## tetragonal Cu1 In2 Li1 Te4 (No. 82)
ML-r2SCAN results
highest longitudinal phonon frequency at gamma: 318 cm-1

## tetragonal As1 Ga1 Ni2 Ti2 (No. 122)
ML-r2SCAN results
highest longitudinal phonon frequency at gamma: 319 cm-1

## tetragonal LiGaO2 (lithium gallium oxide) (No. 92)
ML-r2SCAN results
highest longitudinal phonon frequency at gamma: 800 cm-1

## orthorhombic Al2 Ga2 S3 Se3 (No. 62)
ML-r2SCAN+rVV10 results
highest longitudinal phonon frequency at gamma: 482 cm-1

## orthorhombic Cd1 Cs1 In1 O3 (No. 63)
ML-r2SCAN+rVV10 results
highest longitudinal phonon frequency at gamma: 599 cm-1

## tetragonal Cr2 F8 Ge1 (No. 121)
ML-r2SCAN+U results
highest longitudinal phonon frequency at gamma: 657 cm-1

## rhombohedral S1 Se3 Zn4 (No. 160)
ML-r2SCAN results
highest longitudinal phonon frequency at gamma: 319 cm-1

## ScTaO4 (P2/c)
ML-r2SCAN results
highest longitudinal phonon frequency at gamma: 844 cm-1

## orthorhombic N3 Na1 Si2 (No. 36)
ML-r2SCAN results
highest longitudinal phonon frequency at gamma: 1193 cm-1

## orthorhombic Mg1 N4 W1 Zn2 (No. 31)
ML-r2SCAN results
highest longitudinal phonon frequency at gamma: 903 cm-1

## tetragonal F8 Hg1 Sr1 Zn2 (No. 82)
ML-r2SCAN results
highest longitudinal phonon frequency at gamma: 496 cm-1

## monoclinic Bi2 Eu1 F8 (No. 12)
ML-r2SCAN+U+rVV10 results
highest longitudinal phonon frequency at gamma: 434 cm-1

## triclinic Be2 Cs1 H3 Na2 P2 (No. 2)
ML-r2SCAN results
highest longitudinal phonon frequency at gamma: 2074 cm-1

## monoclinic Ag1 K4 O4 P1 (No. 11)
ML-r2SCAN results
highest longitudinal phonon frequency at gamma: 1051 cm-1

## triclinic Hf1 Ni2 O4 (No. 1)
ML-r2SCAN+U results
highest longitudinal phonon frequency at gamma: 701 cm-1

## triclinic Br3 Cl3 Co1 Cs2 Rb1 (No. 1)
ML-r2SCAN+U+rVV10 results
highest longitudinal phonon frequency at gamma: 308 cm-1

## monoclinic F8 Mn3 (No. 9)
ML-r2SCAN+U results
highest longitudinal phonon frequency at gamma: 649 cm-1

## trigonal F18 Sb3 Tl1 (No. 147)
ML-r2SCAN+rVV10 results
highest longitudinal phonon frequency at gamma: 716 cm-1

## rhombohedral H6 O6 Rb3 Sc1 (No. 167)
ML-r2SCAN+U results
highest longitudinal phonon frequency at gamma: 3778 cm-1

## orthorhombic Ni2 O7 Tl1 Y1 (No. 74)
ML-r2SCAN+U results
highest longitudinal phonon frequency at gamma: 697 cm-1

## RbSmMo2O8 (Pbcn)
ML-r2SCAN+rVV10 results
highest longitudinal phonon frequency at gamma: 979 cm-1

## orthorhombic Gd2 Hf1 O5 (No. 62)
ML-r2SCAN results
highest longitudinal phonon frequency at gamma: 769 cm-1

## orthorhombic F5 Ga4 O3 (No. 46)
ML-r2SCAN+U results
highest longitudinal phonon frequency at gamma: 799 cm-1

## monoclinic H2 P1 Rb1 Zn2 (No. 14)
ML-r2SCAN results
highest longitudinal phonon frequency at gamma: 1644 cm-1